# A fitted model's guesses for real and hypothetical materials

We ran ML-r²SCAN on trigonal Hg2GaPd2F15 in P-3m1, trigonal and found that its bulk modulus B is 48 GPa.